These calculated values have been blurred a little, so none is exact.

At the approximate r2SCAN+rVV10 with HSE06 band edges level, the electron barrier for Fddd TiSi2(001) on C2/c Ta2O5(100) (remark: this method failed a lab check: a barrier's change between two metals on one substrate) is 0.8 eV.
If approximate r2SCAN+rVV10 with HSE06 band edges is used for HfB₁₂ (100)/Ba₂OTe (001) (remark: this method failed a lab check: a barrier's change between two metals on one substrate), the resulting electron barrier is 0.56 eV.
For a LaSe contact on 3C-SiC (110) (remark: this method failed its lab check), we find the approximate r2SCAN with HSE06 band edges electron barrier to be 0.35 eV.
Here the electron barrier for a Ti₂Pd contact on AlGaN₂ (000-1) (remark: this method failed its lab check) is given by approximate r2SCAN with HSE06 band edges as 1.27 eV.
In the case of a MgCu₂ contact on diamond (100) (remark: this method failed its lab check), the electron barrier from approximate r2SCAN with HSE06 band edges is about 4.31 eV.
Modelling TiSi2 on Si(001), with segregated W (remark: this method failed its lab check) with approximate r2SCAN with HSE06 band edges, one finds that the electron barrier is 0.5 eV.
Using approximate r2SCAN+rVV10 with HSE06 band edges, we find that the electron barrier for Fm-3m HfB12(110) on Pn-3m Cu2O(110) (remark: this method failed a lab check: a barrier's change between two metals on one substrate) is about 1.2 eV.
